Surrogate-model predictions

{"formula": "4H-SiC", "case": "diffusion of silicon-site tantalum via silicon vacancies, charge state -2", "xc": "ML-estimated hybrid DFT (HSE06)", "migration barrier [eV]": 3.5}